Surrogate-model predictions

With ML-predicted r2SCAN+rVV10, we obtain for the cubic LaRu₂(110)/tetragonal CoPt(101) interface a work of separation per unit area of 3.7 J/m².